{"formula": "Zr3Ag gate electrode on a-Al2O3", "xc": "ML-r2SCAN meta-GGA", "remark": "a learned potential made the glass; this method failed a lab check", "effective work function [eV]": 3.72}
{"formula": "crystalline TiZrN2 gate electrode on a-Al2O3", "xc": "ML-r2SCAN meta-GGA", "remark": "a learned potential made the glass; this method failed a lab check", "effective work function [eV]": 3.21}
{"formula": "Al3Ca gate electrode on a-Al2O3, with 7 O/nm² at the interface", "xc": "ML-r2SCAN meta-GGA", "remark": "a learned potential made the glass; this method failed a lab check", "effective work function [eV]": 3.33}
{"formula": "Pt3Zr on amorphous HfSiO4", "xc": "ML-r2SCAN meta-GGA", "remark": "a learned potential made the glass; this method failed a lab check", "effective work function [eV]": 4.78}
{"formula": "largely disordered AlTl gate electrode on a-ZrO2", "xc": "ML-r2SCAN meta-GGA", "remark": "a learned potential made the glass; this method failed a lab check", "effective work function [eV]": 3.62}
{"formula": "crystalline Hf3TaC4 gate electrode on a-HfO2", "xc": "ML-r2SCAN meta-GGA", "remark": "a learned potential made the glass; this method failed a lab check", "effective work function [eV]": 4.08}
{"formula": "crystalline MoTa gate electrode on a-HfSiO4", "xc": "ML-r2SCAN meta-GGA", "remark": "a learned potential made the glass; this method failed a lab check", "effective work function [eV]": 4.23}
{"formula": "crystalline IrC gate electrode on a-ZrO2, with 4.5 O/nm² at the interface", "xc": "ML-r2SCAN meta-GGA", "remark": "a learned potential made the glass; this method failed a lab check", "effective work function [eV]": 4.82}
{"formula": "W3Hf on amorphous HfO2", "xc": "ML-r2SCAN meta-GGA", "remark": "a learned potential made the glass; this method failed a lab check", "effective work function [eV]": 3.67}
{"formula": "Au3In gate electrode on a-HfO2, with 4.5 O/nm² at the interface", "xc": "ML-r2SCAN meta-GGA", "remark": "a learned potential made the glass; this method failed a lab check", "effective work function [eV]": 5.55}
{"formula": "Ba3Hf on amorphous SiO2", "xc": "ML-r2SCAN meta-GGA", "remark": "a learned potential made the glass; this method failed a lab check", "effective work function [eV]": 2.81}
{"formula": "largely disordered ReTl on amorphous HfO2", "xc": "ML-r2SCAN meta-GGA", "remark": "a learned potential made the glass; this method failed a lab check", "effective work function [eV]": 4.07}